All results below come from a machine-learned surrogate that estimates what the named method would give; none is a calculation or measurement. Some random noise has been added.

Modelling interstitial Cr with Sn substituting for Ge as its nearest neighbour in SiGe, ordered as zinc blende (the real alloy is random) with ML-estimated HSE06, one finds that the pairing energy (isolated neutral defects minus neutral pair, positive if bound) is 0.2 eV.
Within the ML-estimated r2SCAN approximation, the relaxed work of separation for the Pt(001)-on-X1 oxyorthosilicate-type La2SiO5(100) interface carrying F at an areal density of 12.4 nm^-2 (remark: not checked against measurements) takes the value about 1.0 J/m2.
The relaxed film-substrate work of separation obtained with ML-estimated r2SCAN for the Cr(110)/anti-CdI2-type Ta2C(0001) interface after the addition of Cl impurities at 3.3e14 cm⁻² (remark: not checked against measurements) is 2.5 J/m2.
For an extra F atom between lattice sites sitting between the HfGe film and the Si(110) surface (remark: an idealized interface), ML-estimated r2SCAN gives the interfacial segregation energy as -1.6 eV.
For C40-type TaSi2(11-21) covered first with 13.0 N atoms per square nanometre and then with CuZn(110) (remark: not checked against measurements), the interfacial work of separation at the ML-estimated r2SCAN level of theory is 0.8 J/m².
Our ML-estimated HSE06 estimate of the defect-defect binding energy for an adsorbed B atom as a nearest neighbour of the Al adatom in monolayer MoS2 (remark: all defects neutral) is about 1.7 eV.
Question: For the defect in silicon made by adding a single Zr interstitial to the vacancy-centred S3V cluster (remark: all defects neutral), what is the interstitial trapping energy in ML-estimated HSE06? Answer: 2.6 eV.
Question: For the nearest-neighbour configuration of a single Zr atom replacing Ge and interstitial B in SiGe, what is the pair dissociation energy (energy needed to split the neutral pair into isolated neutral defects) in ML-estimated HSE06? Answer: 1.7 eV.
For an interstitial Ru atom bound to a monovacancy with one Se substituted in its first shell in germanium, we find the ML-estimated HSE06 sequential binding energy (energy with which the preformed neutral cluster holds one further neutral interstitial) to be 2.9 eV.
This section concerns an extra Cl atom between lattice sites and the Mo interstitial on neighbouring sites in rutile GeO2 (remark: all defects neutral), whose pairwise binding energy in ML-estimated HSE06 is 3.2 eV.
For a system consisting of Ba substituting for Si and a single Hf interstitial in adjacent positions in the silicon lattice, the ML-estimated HSE06 neutral complex binding energy is 2.7 eV.
For a single C atom replacing Ge at the interface of Ge(001) with an overlayer of Y (remark: an idealized interface), the dopant segregation energy (best interface site relative to the semiconductor interior, negative if the interface is preferred) at the ML-estimated r2SCAN level of theory is -1.58 eV.
Turning to C at an interstitial site held at the Zn2V cluster in Si (Fd-3m), the ML-estimated HSE06 interstitial binding energy (relative to the existing neutral cluster and a distant neutral interstitial, positive if bound) amounts to 4.49 eV.
Evaluating the incremental binding energy (separate cluster and interstitial minus the combined complex, all neutral) for Ge (Fd-3m) containing one Na atom in an interstitial position attached to a vacancy with four Zn on neighbouring lattice sites with ML-estimated HSE06 gives 2.32 eV.
The value we adopt for the ML-estimated r2SCAN relaxed separation energy per unit area of Cr(110) in contact with NbN(001) (rock salt structure) across an interface containing S at 0.10 monolayer coverage (remark: not checked against measurements) is 1.8 J/m2.
